Surrogate-model predictions

FeSi-type PdGa(100)/tetragonal ZrSiSe(001) junction | ML-r2SCAN+rVV10 | work of separation per unit area: 0.89 J m-2
anti-ThCr2Si2-type Gd2BiO2(101)/α-Al(100) junction | ML-r2SCAN+rVV10 | work of separation per unit area: 1.07 J m-2
Cd(0001) deposited on MoB(110) | ML-r2SCAN+rVV10 (remark: this method has passed no lab check, and failed one on pairs that react) | interface separation energy: 1.89 J m-2
body-centered cubic Nb(111)/trigonal HfS2(0001) junction | ML-r2SCAN+rVV10 (remark: this method failed a lab check: work of separation) | work of separation per unit area: 2.04 J m-2
hexagonal NbSi2(10-10)/orthorhombic Ru2Si(001) junction | ML-r2SCAN+rVV10 | work of separation per unit area: 4.79 J m-2
hexagonal LiO(0001)/monoclinic CaGa4O7(100) junction | ML-r2SCAN+rVV10 | work of separation per unit area: 1.26 J m-2
cubic ScPd3(100)/cubic NiAl(110) junction | ML-r2SCAN+rVV10 | work of separation per unit area: 3.57 J m-2
cubic KMgF3(110)/orthorhombic perovskite KNbO3(100) junction | ML-r2SCAN+rVV10 | work of separation per unit area: 0.48 J m-2